# Values estimated by a neural network for materials that may not exist

Fm-3m Co2FeAl(110) on Fm-3m PbSe(110) | ML-r²SCAN+rVV10 (remark: this method failed a lab check) | work per unit area to separate the interface into two free surfaces 1.64 J/m^2
cubic SiC2N4 (100)/orthorhombic V2MoO8 (010) junction | ML-r²SCAN+rVV10 (remark: this method failed a lab check) | work per unit area to separate the interface into two free surfaces 1.28 J/m^2
cubic Rb2S (110)/orthorhombic PbZrO3 (001) junction | ML-r²SCAN+rVV10 (remark: this method failed a lab check) | work per unit area to separate the interface into two free surfaces 0.94 J/m^2
cubic NdHg (110)/rhombohedral Bi2Te2Se (0001) junction, fit 2 | ML-r²SCAN+rVV10 (remark: this method failed a lab check) | work per unit area to separate the interface into two free surfaces 1.19 J/m^2
trigonal Sb2Te (0001)/orthorhombic InVO4 (112) junction | ML-r²SCAN+rVV10 (remark: this method failed a lab check) | work per unit area to separate the interface into two free surfaces 0.41 J/m^2
hexagonal ThNi2 (0001)/cubic GaN (110) junction | ML-r²SCAN+rVV10 (remark: this method failed a lab check) | work per unit area to separate the interface into two free surfaces 2.67 J/m^2
hexagonal WS2 (0001)/tetragonal CaO2 (001) junction | ML-r²SCAN+rVV10 (remark: this method failed a lab check) | work per unit area to separate the interface into two free surfaces 0.35 J/m^2
trigonal La2O2S (0001)/rhombohedral RbSmO2 (0001) junction | ML-r²SCAN+rVV10 (remark: this method failed a lab check) | work per unit area to separate the interface into two free surfaces 0.18 J/m^2
hexagonal AlN (10-10)/cubic VTc (100) junction | ML-r²SCAN+rVV10 (remark: this method failed a lab check) | work per unit area to separate the interface into two free surfaces 3.27 J/m^2
P63/mmc Ti2AlC(0001) on Pbcn Mo2C(010) | ML-r²SCAN+rVV10 (remark: this method failed a lab check) | work per unit area to separate the interface into two free surfaces 5.08 J/m^2
tetragonal KrF2 (112)/cubic Ba2MgWO6 (100) junction | ML-r²SCAN+rVV10 (remark: this method failed a lab check) | work per unit area to separate the interface into two free surfaces 1.40 J/m^2
rhombohedral Ba3V2O8 (0001)/tetragonal MgF2 (110) junction | ML-r²SCAN+rVV10 (remark: this method failed a lab check) | work per unit area to separate the interface into two free surfaces 0.35 J/m^2